Machine-learning estimates, not calculations

ML-predicted HSE06 run on 3C-SiC, complex of Ga at a Si site and a P atom occupying a Si site finished: binding energy (positive if they attract) (Ga_Si(-1) + P_Si(+1) → Ga_Si–P_Si(0)) = 0.51 eV